1. tetragonal Zn2MgSr2Ba5 in P4/mbm: ML-r2SCAN density of states at the Fermi level 0.90 per eV per atom
2. tetragonal Ga4Cu in I4/mmm: ML-r2SCAN density of states at the Fermi level 0.297 per eV per atom
3. trigonal RuFe2O6 in P-31m: ML-r2SCAN+U density of states at the Fermi level 0.328 per eV per atom
4. hexagonal Ni3Ga6In6Zn3Mg16La3 in P-6m2: ML-r2SCAN density of states at the Fermi level 0.315 per eV per atom
5. tetragonal Au3RhCe2Ge4 in P-4m2: ML-r2SCAN density of states at the Fermi level 0.597 per eV per atom
6. tetragonal Pb8Fe6Sc7Y in I4/mmm: ML-r2SCAN density of states at the Fermi level 0.477 per eV per atom
7. YTiGa7Cu3Pd in R3m: ML-r2SCAN density of states at the Fermi level 0.290 per eV per atom
8. hexagonal GaAgTi4C2 in P6_3/mmc: ML-r2SCAN density of states at the Fermi level 0.534 per eV per atom